Surrogate-model predictions

[surrogate r2SCAN+rVV10] cubic Mo(110) on a hexagonal Tc(10-11) substrate: work of separation per unit area = 5.64 J m⁻²
[surrogate r2SCAN+rVV10] cubic LaRh2(110) on an orthorhombic Gd3NbO7(100) substrate (remark: this method failed a lab check: work of separation): work of separation per unit area = 2.38 J m⁻²
[surrogate r2SCAN+rVV10] orthorhombic La3TaO7(100) on an orthorhombic SrH2(100) substrate: work of separation per unit area = 0.96 J m⁻²
[surrogate r2SCAN+rVV10] orthorhombic KAuO2(010) on a tetragonal AgGaSe2(101) substrate: work of separation per unit area = 0.29 J m⁻²
[surrogate r2SCAN+rVV10] I-4 Zr3Te(110) on Fm-3m Na2Te(110) (remark: this method failed a lab check: work of separation): work of separation per unit area = 1.21 J m⁻²
[surrogate r2SCAN+rVV10] Cmcm ZrGe2(021) on P42/mnm MnO2(100) (remark: this method failed a lab check: work of separation): work of separation per unit area = 1.88 J m⁻²
[surrogate r2SCAN+rVV10] P-62m Pd2Si(11-21) on Fm-3m ScS(100): work of separation per unit area = 1.65 J m⁻²
[surrogate r2SCAN+rVV10] Fm-3m NbN(100) on Fm-3m K2S(110) (remark: this method failed a lab check: work of separation): work of separation per unit area = 0.62 J m⁻²